Rough figures, taken from calculations and perturbed at random.

In approximate HSE06+SOC, the valence band offset ΔEv (positive if lower in In₀.₃₇₅Ga₀.₆₂₅P) associated with GaAs0.875Sb0.125/In0.375Ga0.625P on GaAs(001) is 0.86 eV.
In this work, the 3D migration energy barrier Em for vacancy-mediated Sn diffusion on the Si sublattice in 3C-SiC (q = -1, unpaired electrons: 1) (remark: The final single points moved r2SCAN's barrier by -0.13 eV, so it depends on the k-points, or on which electronic state a run finds; At the lowest form or the saddle a carrier is only weakly bound, and spreads over much of the supercell) at the approximate r2SCAN level is 3.82 eV.
Approximate r²SCAN (VASP, relaxed) puts the segregation energy E_seg from the bulk for a-Mo₀.₃₃Si₀.₆₇/Si interface model 3 with Al_Si in plane 4 (site 1, 4 Si in the first shell) at 0.29 eV.
As for Cl on C's site next to P on C's site in 4H-SiC (P63mc), the binding energy Eb for Cl_C⁺¹ + P_C⁺¹ -> (Cl_C–P_C)⁺² (positive if bound) with approximate r2SCAN comes out at 0.0 eV.
The approximate r²SCAN with HSE06 band edges data give the p-type Schottky barrier height for CuZn on Si(111) (remark: this method failed its lab check) as about 0.8 eV.
Question: For the NbGe₂/AlGaAs₂(001) metal-semiconductor junction (remark: this method failed a lab check: a barrier's change between two contacts on one III–V crystal; this method failed a lab check: a barrier's change between two nitrides or other such compounds on Si or Ge), what is the p-type Schottky barrier height in approximate r²SCAN with HSE06 band edges? Answer: 0.35 eV.
The approximate r2SCAN impurity segregation energy (interface minus bulk Al₀.₅Ga₀.₅As) for O in place of As at the interface of Al0.5Ga0.5As on GaAs(001) (0.78×10¹⁴ per cm²) is about 0.04 eV.
In this work, the binding energy Eb for EF at the VBM (positive if bound) for a N antisite on the B site next to a C-for-B substitution in h-BN (remark: N_B(+2) may not be converged) at the approximate HSE06 level is -1.6 eV.
Approximate r2SCAN upper limit on E_mig for 3D diffusion for diffusion of interstitial Mg in rutile TiO₂ (q = +2): 0.86 eV.
Approximate r²SCAN+rVV10 with HSE06 band edges valence band offset ΔEv (positive if lower in In₂Se₃-oct) for In2Se3-oct on GaTe (remark: this method failed a lab check: barrier for holes): about 1.0 eV.
